Crystal & Symmetry & Theory & Lowest bulk plasmon energy [eV] \\
\hline
cubic AsHfIrMo & F$\bar{4}$3m, No. 216 & ML-r2SCAN & 19.4 \\